Estimates for ideal, clean interfaces

ML-r2SCAN+rVV10 gives Ir(001) on Ta3N5(110) (pseudobrookite structure) (remark: this method failed its lab check) an interface separation energy of 2.49 J/m^2. ML-r2SCAN+rVV10 gives an AuSn₄(010) [Ccce]/Na₂HgO₂(001) [I4/mmm] junction (remark: this method failed a lab check: work of separation) a work of separation per unit area of 0.51 J/m^2. ML-r2SCAN+rVV10 predicts that P-3m1 Ta2C(01-11) on P-62m Pd2Si(11-21) has a work of separation per unit area of 3.48 J/m^2. ML-r2SCAN+rVV10 predicts that a CoAl(110) [Pm-3m]/Ni₃Sn₄(001) [C2/m] junction has a work of separation per unit area of 2.52 J/m^2. ML-r2SCAN+rVV10 predicts that the Ga(010)/fluorite-structured NiSi₂(111) interface (remark: this method has passed no lab check, and failed one on pairs that react) has an interface separation energy of 2.02 J/m^2. ML-r2SCAN+rVV10 predicts that the CuZn(110)/niobium monoxide-structured NbO(110) interface (remark: this method has passed no lab check, and failed one on pairs that react) has an interface separation energy of 2.44 J/m^2. ML-r2SCAN+rVV10 gives an Ag₂F(10-10) [P-3m1]/FeNi₃(110) [Pm-3m] junction a work of separation per unit area of 2.3 J/m^2. ML-r2SCAN+rVV10 predicts that F-43m AlSb(100) on F-43m CuI(100) has a work of separation per unit area of 0.97 J/m^2. ML-r2SCAN+rVV10 gives an AgCuS(010) [Cmcm]/CuInSe₂(110) [I-42d] junction a work of separation per unit area of 0.44 J/m^2. ML-r2SCAN+rVV10 predicts that a ScGe(001) [Cmcm]/Pt₂Ge₃(100) [Pnma] junction has a work of separation per unit area of 2.49 J/m^2. ML-r2SCAN+rVV10 gives Ccce AuSn4(001) on Fm-3m Pd(100) a work of separation per unit area of 3.27 J/m^2. ML-r2SCAN+rVV10 predicts that P63/mcm Hf5Si3(0001) on P63/m LaBr3(10-10) (remark: this method failed a lab check: work of separation) has a work of separation per unit area of 1 J/m^2.